Predictions of a model fitted to DFT for possibly hypothetical materials:

[ML-r²SCAN] CsY3H5F9 (space group Fm-3m): effective mass of electrons = 1.99 m_0
[ML-r²SCAN+rVV10 with HSE06 band edges] single-layer PtSe2 on a CuZn (110) electrode (remark: this method failed a lab check): Schottky barrier to the conduction band = 0.89 eV
[ML-r²SCAN+rVV10 with HSE06 band edges] Nb2S5 (space group P321), Cr on Nb's site, in the growth that favours it most (remark: further charges may be stable): formation energy ΔEf with the Fermi level at the center of the bandgap = 0.79 eV
[ML-r²SCAN] (10-10)-oriented Sc3CuSiS7 surface (space group P63): ionization potential = 5.95 eV
[ML-r²SCAN] Sr2SmNbS6 (space group P21) (remark: without LO-TO splitting): highest phonon wavenumber at q = 0 (without LO–TO splitting) = 394 cm-1
[ML-r²SCAN] (100)-oriented Sb2In4O9 surface (space group Pbam): ionization potential = 5.55 eV
[ML-r²SCAN] LuTaO4 (space group Pnc2), neutral lutetium vacancy (V(Lu)), lutetium chemical potential at its upper limit: E_form = 14.64 eV
[ML-HSE] TeSi23O48 (space group P1): predicted band-gap energy = 4.73 eV
[ML-r²SCAN] TiCoRuIn (space group F-43m): free-carrier plasma frequency = 1.54 eV
[ML-r²SCAN+U] La2NiIrO6 (space group P-1): effective mass of electrons = 4.4 m_0
[ML-HSE06 with spin-orbit coupling where it matters] WOCl4 (space group I4): effective mass of electrons = 2.02 m_0
[ML-r²SCAN+U] CaZrPdS5 (space group I4/mmm): shear modulus = 25.5 GPa
[ML-r²SCAN] TaTi4Te5Pb3Se2 (space group C2): electronic contribution to the dielectric constant from r2SCAN = 19.0
[ML-r²SCAN+rVV10] melt-quenched amorphous P0.36Al0.27In0.19Ga0.18Ox (remark: a learned potential made the glass): ρ = 3.81 g/cm3
[ML-r²SCAN] (110)-oriented BiAuO3 surface (space group Pnn2): ionization potential = 5.53 eV
[ML-PBE0] Ag2HfO3 (space group C2): static dielectric constant κ = 13.9
[ML-r²SCAN] BaCr2As2 (space group I4/mmm), neutral chromium vacancy (V(Cr)), chromium chemical potential at its upper limit: E_form = 1.11 eV
[ML-r²SCAN] crystalline HfZrC2 on amorphous HfSiO4 (remark: a learned potential made the glass; this method failed a lab check): metal gate effective work function = 4.73 eV
[ML-r²SCAN+rVV10] amorphous W43Pt35La22 oxide (remark: a learned potential made the glass): modulus of elasticity = 47.6 GPa
[ML-r²SCAN] (100)-oriented Ca4Ga2N surface (space group I41/amd): surface formation energy = 0.80 J m⁻²
[ML-r²SCAN+rVV10 with HSE06 band edges] interface between Zn (0001) and MgF2 (101): Schottky barrier to the conduction band = 2.88 eV
[ML-r²SCAN+rVV10] V(110) on TaSi2(10−11) (C40 structure) (remark: this method failed a lab check): work of interfacial separation per unit area = 4.49 J m⁻²
[ML-r²SCAN+rVV10] C8H7N3O3 (space group Cc): effective mass of electrons = 6.9 m_0
[ML-r²SCAN] melt-quenched amorphous Ga–Ge–Sb–Se (12 at.% Ga, 42 at.% Ge, 26 at.% Sb and 20 at.% Se) (remark: a learned potential made the glass): dielectric constant κ (static) = 25.8